* Th6SiP2Te3 [C2/m, monoclinic]: ML-r2SCAN+rVV10 predicted band gap 0.00 eV
* RbNaZnSnTe4 [I-4, tetragonal]: ML-r2SCAN predicted band gap 1.16 eV
* Sc2Nb4Sn3C3 [C2/c, monoclinic]: ML-r2SCAN predicted band gap 0.00 eV
* TaNiRh [P6_3/mmc, hexagonal]: ML-r2SCAN predicted band gap 0.00 eV
* lithium hexafluoromanganate(IV) [R3, rhombohedral]: ML-r2SCAN+U+rVV10 predicted band gap 3.60 eV
* RhIrCuIn [P2/c, monoclinic]: ML-r2SCAN predicted band gap 0.00 eV
* Sc3CoIn2 [R3m, rhombohedral]: ML-r2SCAN predicted band gap 0.00 eV
* Ca7Nb3Si19As8 [P4/mmm, tetragonal]: ML-r2SCAN+rVV10 predicted band gap 0.00 eV